Estimates, from a fitted model

Columns: ML-estimated bulk modulus [GPa]; ML-estimated Debye temperature θ_D [K]; ML-estimated Young modulus [GPa]; ML-estimated formation enthalpy [eV atom⁻¹]; ML-estimated shear modulus [GPa]
S0.7Se0.3, 10.4 162 17.8 0.00 6.9
RbZn2BO3F2, 34.0 287 51 -2.46 19.8
Hf3Fe8Si, 172 404 225 -0.35 89
MnAu2C4N4, 21.4 177 28.4 0.31 11.3
NbZrInC [P63/mmc], 157 416 217 -0.67 88
Mg0.99Fe0.01O2H2, 41.4 580 89 -1.91 37.4
cubic NaBeH3 [#221], 29.3 645 61 -0.20 27.0
TaSi0.9158C0.0482, 221 408 301 -0.53 118
LiSr4(CN2)3, 61 346 70 -0.86 28.1
Ta0.98Nb0.02Se2, 47.2 201 68 -0.91 27.0
Na0.968Ca0.01Al0.99Zn0.032Ge2O6, 114 567 163 -2.41 65
orthorhombic K2BiPMoO8 [#73], 34.7 274 50 -2.17 19.5
Pr3Ru11Ge4, 173 300 173 -0.35 65
IrC, 311 356 333 0.21 137
VCuS2O7, 37.9 366 63 -1.56 24.9
In2Si, 52 196 46.8 0.04 17.2